Values estimated by a neural network for known or invented materials.

## Hf2Ni in I4/mmm, (105) surface
ML-r2SCAN results
work function φ: 3.82 eV

## Sm2TiS5 in Pbam, No. 55
ML-r2SCAN results
high-frequency dielectric constant: 11.1